Surrogate-model predictions

Within surrogate r²SCAN+rVV10, SrSn(001) (Cmcm) on top of zirconium diselenide (0001) (P-3m1) (remark: this method failed a lab check: work of separation) is found to have an ideal work of separation (W_sep) of 0.7 J/m2.
magnesium iodide (0001) (P-3m1) on top of tin selenide (010) (Cmcm) was studied in surrogate r²SCAN+rVV10, where its ideal work of separation (W_sep) equals 0.2 J/m2.
Within surrogate r²SCAN+rVV10, diyttrium carbide (0001) (R-3m) on top of gallium nitride (111)A (F-43m) (remark: this method failed a lab check: work of separation) is found to have an ideal work of separation (W_sep) of 3.7 J/m2.
Within surrogate r²SCAN+rVV10, PtTe(0001) (R-3m) on top of silver(111) (Fm-3m) is found to have an ideal work of separation (W_sep) of 1.2 J/m2.
molybdenum dioxide (100) (P4_2/mnm) on top of barium hexafluorotitanate (01-12) (R-3m) was studied in surrogate r²SCAN+rVV10 (remark: this method failed a lab check: work of separation), where its ideal work of separation (W_sep) equals 0.6 J/m2.
Within surrogate r²SCAN+rVV10, Pm-3m Ca3SnO(100) on F-43m NdPdBi(100) is found to have an ideal work of separation (W_sep) of 1.3 J/m2.
Within surrogate r²SCAN+rVV10, Ta2AlC(0001) (P6_3/mmc) on top of boron subphosphide (01-12) (R-3m) (remark: this method failed a lab check: work of separation) is found to have an ideal work of separation (W_sep) of 4.9 J/m2.
I4/mcm Nb5Si3(100) on I41md NbAs(001) was studied in surrogate r²SCAN+rVV10, where its ideal work of separation (W_sep) equals 4.5 J/m2.
Within surrogate r²SCAN+rVV10, silver(001) deposited on palladium silicide (0001) (remark: this method has passed no lab check, and failed one on pairs that react) is found to have a separation work of 2.3 J/m2.
Within surrogate r²SCAN+rVV10, iron(110) (Im-3m) on top of titanium hydride (101) (I4/mmm) is found to have an ideal work of separation (W_sep) of 3.7 J/m2.
molybdenum digermanide (001) (Pnma) on top of cobalt(II) fluoride (100) (P4_2/mnm) was studied in surrogate r²SCAN+rVV10 (remark: this method failed a lab check: work of separation), where its ideal work of separation (W_sep) equals 1 J/m2.
Within surrogate r²SCAN+rVV10, F-43m CdS(110) on P4/nmm LaOF(100) is found to have an ideal work of separation (W_sep) of 1.2 J/m2.
Within surrogate r²SCAN+rVV10, yttrium dodecaboride (100) (Fm-3m) on top of vanadium(100) (Im-3m) is found to have an ideal work of separation (W_sep) of 5.8 J/m2.
FeAl3Si2(001) (Pbcn) on top of trinickel diselenide (10-11) (R32) was studied in surrogate r²SCAN+rVV10, where its ideal work of separation (W_sep) equals 2.5 J/m2.
Nb3Au(111) (Pm-3n) on top of magnesium(0001) (P6_3/mmc) was studied in surrogate r²SCAN+rVV10, where its ideal work of separation (W_sep) equals 2.2 J/m2.
Within surrogate r²SCAN+rVV10, P4/mbm YB4(100) on P6/mmm ScB2(0001) is found to have an ideal work of separation (W_sep) of 3.3 J/m2.
Within surrogate r²SCAN+rVV10, germanium telluride (110) (Fm-3m) on top of Si2CN4(100) (Aea2) is found to have an ideal work of separation (W_sep) of 0.6 J/m2.
P63/mcm Y5Ge3(10-10) on P63/m Nb3Se4(10-10) was studied in surrogate r²SCAN+rVV10, where its ideal work of separation (W_sep) equals 2.1 J/m2.
Pnma TiB(001) on I4/mmm Ba2ZnN2(101) was studied in surrogate r²SCAN+rVV10 (remark: this method failed a lab check: work of separation), where its ideal work of separation (W_sep) equals 2.2 J/m2.
LaGa2(10-11) (P6/mmm) on top of tungsten monoboride (001) (I4_1/amd) was studied in surrogate r²SCAN+rVV10, where its ideal work of separation (W_sep) equals 2.6 J/m2.
osmium(0001) deposited on N-terminated ditantalum nitride (−12−11) was studied in surrogate r²SCAN+rVV10 (remark: this method has passed no lab check, and failed one on pairs that react), where its separation work equals 4.4 J/m2.
I4/m Nb4N5(100) on C2/m AlNbO4(001) was studied in surrogate r²SCAN+rVV10 (remark: this method failed a lab check: work of separation), where its ideal work of separation (W_sep) equals 1.2 J/m2.
titanium nitride (100) (Fm-3m) on top of indium fluoride (01-12) (R-3c) was studied in surrogate r²SCAN+rVV10 (remark: this method failed a lab check: work of separation), where its ideal work of separation (W_sep) equals 1.2 J/m2.
NbRh3(110) (Pm-3m) on top of iridium(111) (Fm-3m) was studied in surrogate r²SCAN+rVV10, where its ideal work of separation (W_sep) equals 4.9 J/m2.